All results below come from a machine-learned surrogate that estimates what the named method would give; none is a calculation or measurement. Some random noise has been added.

Within the surrogate r2SCAN+rVV10 approximation, the relaxed work of separation for Cu(111) on Hf-terminated HfB2(0001) with S at an areal density of 13.1 nm^-2 between them (remark: this method has passed no lab check, and failed one on pairs that react) takes the value 1.62 J m-2.
The interfacial work of separation (both surfaces relaxed, impurity retained by the one that binds it more strongly) that surrogate r2SCAN meta-GGA assigns to Al(001) bonded to C49-structured TiSi2(001) with H at a coverage of 1 ML in between (remark: not checked against measurements) is 0.9 J m-2.
When a film of Zn(0001) on corundum-structured Al2O3(0001) with F at 0.46 monolayer coverage at the interface (remark: not checked against measurements) is treated with surrogate r2SCAN meta-GGA, the work of separation after relaxation is 1.3 J m-2.
For the Bi(0001)/GaN(10-10) boundary decorated with a sheet density of 9.1e14 Cl atoms per cm² (remark: this method failed its lab check), the relaxed adhesion energy (work per area to split the interface, minimized over which surface keeps the impurity) at the surrogate r2SCAN+rVV10 level of theory is about 0.9 J m-2.
Based on surrogate r2SCAN+rVV10, the relaxed adhesion energy (work per area to split the interface, minimized over which surface keeps the impurity) for the Ag(111)/rutile-structured TiO2(110) interface with H at 2.6 atoms per nm² (remark: this method failed a lab check: a work of adhesion's change between two substrates) is estimated at 1.0 J m-2.
System: Cu(111) bonded to N-terminated tungsten carbide-structured TaN(0001) with Cl at 5.8 atoms per nm² in between (remark: not checked against measurements); functional: surrogate r2SCAN meta-GGA; work of separation after relaxation: 0.2 J m-2.
In this work, the relaxed interfacial work of separation for the interface between Ca(001) and ReB2(11-20) containing 1.75 ML of F (remark: not checked against measurements) at the surrogate r2SCAN meta-GGA level is 2.26 J m-2.
The surrogate r2SCAN+rVV10 result for the work of separation (relaxed, with the impurity staying on whichever surface gives the lower energy) of the Sb(0001)-on-Hf-terminated HfB2(0001) interface carrying S at 9.8 atoms per nm² (remark: this method has passed no lab check, and failed one on pairs that react) is about 0.54 J m-2.
In surrogate r2SCAN meta-GGA, the separation energy per unit area (after relaxation, impurity kept on the side that minimizes the energy) associated with a layer of W(110) on a substrate of polar orthorhombic hafnia-structured ZrO2(110) with 1.0e15 N atoms per square centimetre sandwiched between them (remark: not checked against measurements) is 0.9 J m-2.
The surrogate r2SCAN meta-GGA result for the work of adhesion (energy per area to part the interface into relaxed surfaces, leaving the impurity where the energy is lower) of the Pt(111)/corundum-structured Al2O3(0001) boundary decorated with an amount of B equivalent to 0.15 ML (remark: not checked against measurements) is 1.8 J m-2.
According to surrogate r2SCAN meta-GGA, the relaxed separation work (lower of the values for leaving the impurity on the film or on the substrate) for Sn(100) on C49-structured TiSi2(001) with 5.3e14 Cl atoms per square centimetre where the two meet (remark: not checked against measurements) equals 0.3 J m-2.
Applied to the interface between Sr(111) and Al-terminated V2AlC(0001) containing 2.14 ML of Cr (remark: not checked against measurements), surrogate r2SCAN meta-GGA gives the work of separation (relaxed, with the impurity staying on whichever surface gives the lower energy) as 1.7 J m-2.
Within surrogate r2SCAN meta-GGA, the relaxed work of separation for a layer of Sn(100) on a substrate of HfGeO4(001) with S at 4.3 atoms per nm² sandwiched between them (remark: not checked against measurements) comes to about 0.07 J m-2.
